Crystal	Symmetry	Theory	Energy of adsorption of CO (r²SCAN meta-GGA) [eV]
hexagonal AcMgPt2(10-10) surface	P6_3/mmc	ML-r2SCAN	-1.40